Values estimated by a neural network (not simulated directly).

We ran ML-r²SCAN on Nb3Ir on GaAs(001) and found that its interface energy is 0.92 J/m².
When a-P₂O₅–ZrO₂–GeO₂ (37.9 mol% P₂O₅, 34.5 mol% ZrO₂, 27.6 mol% GeO₂) is calculated with ML-r2SCAN+rVV10 (remark: a learned potential made the glass), the formation energy is -2.58 eV/atom.